Surrogate-model predictions

compound; theory; remark; result
Ca₂Sn(100) grown on TcP₃(100); ML-r2SCAN+rVV10; -; work of separation per unit area 1.3 J m-2
I4/mmm Pt2Si(100) on P-3m1 Ta2C(01-11); ML-r2SCAN+rVV10; -; work of separation per unit area 3.5 J m-2
NdSb(100) grown on ZrAl₃(001); ML-r2SCAN+rVV10; -; work of separation per unit area 1.4 J m-2
LaFeO₃(100) grown on hexagonal Si₃N₄(101̄0); ML-r2SCAN+rVV10; -; work of separation per unit area 2.8 J m-2
Pnma GdAlO3(110) on R-3c LaAlO3(10-11); ML-r2SCAN+rVV10; -; work of separation per unit area 4 J m-2
Fd-3m NdPt2(100) on C2/m CoGe(001); ML-r2SCAN+rVV10; -; work of separation per unit area 3.4 J m-2
Pnma Pt2Ge3(001) on Pnma ZrPtGe(001); ML-r2SCAN+rVV10; -; work of separation per unit area 2.6 J m-2
Fm-3m HgPo(110) on P63mc InN(11-20); ML-r2SCAN+rVV10; this method failed a lab check: work of separation; work of separation per unit area 1.2 J m-2
Zr₂Ni(110) grown on BaPd(010); ML-r2SCAN+rVV10; -; work of separation per unit area 1.7 J m-2
CuZn(110)/Y₂SiO₅(001) (X2 oxyorthosilicate type) stack; ML-r2SCAN+rVV10; this method failed a lab check: a work of adhesion's change between two substrates; interface separation energy 0.9 J m-2
Y₂C₃(110) grown on NaCl(100); ML-r2SCAN+rVV10; this method failed a lab check: work of separation; work of separation per unit area 0.7 J m-2
TiAl(101)/GaN(112̄0) (wurtzite type) stack; ML-r2SCAN+rVV10; this method failed its lab check; interface separation energy 2.7 J m-2
HfB₂(112̄0) grown on Cu₆Sn₅(001); ML-r2SCAN+rVV10; -; work of separation per unit area 3.4 J m-2
Nb₂C(100) grown on FeAs₂(010); ML-r2SCAN+rVV10; this method failed a lab check: work of separation; work of separation per unit area 2.7 J m-2
RhTe(101̄0) grown on SrHfO₃(001); ML-r2SCAN+rVV10; this method failed a lab check: work of separation; work of separation per unit area 0.6 J m-2
Nb₅B₆(010) grown on BiOI(001); ML-r2SCAN+rVV10; this method failed a lab check: work of separation; work of separation per unit area 1 J m-2